About these data: all values are estimated by a machine-learned model of the named method and are neither calculated nor measured. Some random noise has been added.

Entry for a Pd interstitial neighboring Fe on a lattice site in α-germanium: estimated HSE binding energy (positive if they attract) (between neutral defects) = 1.73 eV.
The value we adopt for the estimated HSE interstitial detachment energy (cost of moving the added interstitial far from the cluster, all species neutral) of fluorine at an interstitial site added to the vacancy-centred N3V cluster in diamond cubic silicon (Fd-3m, no. 227) is 3.73 eV.
The table lists the estimated HSE E_b (positive means attraction) for neutral pair from neutral constituents for P_Si-S_Ge in zinc-blende SiGe (an ordered alloy) as about 1.5 eV.
In this work, the interstitial-to-cluster binding energy for an extra nickel atom between lattice sites added to a vacancy whose nearest neighbours include three Al in Ge (germanium) (remark: all defects neutral) at the estimated HSE level is 1.99 eV.
Q: What is the estimated HSE interstitial-to-cluster binding energy for a vacant site bordered by one P in substitutional positions in diamond cubic Si with interstitial copper attached (remark: all defects neutral)? A: 3.96 eV.
For the N_Ge–Hf_i center in Ge, we find the estimated HSE Eb for neutral pair from neutral constituents (energy cost of separating the pair) to be 2.99 eV.
The table lists the estimated HSE binding energy of the added interstitial for a dopant-vacancy complex of composition Mg3V in diamond-cubic Ge (No. 227) with an extra molybdenum atom between lattice sites attached (remark: all defects neutral) as about 2.4 eV.
Property: pairing energy (neutral defects, energy cost of separating the pair); system: a complex of a Si vacancy and a Sc interstitial in zinc-blende SiGe (F-43m, No. 216, an ordered alloy); estimated HSE value: about 2.8 eV.
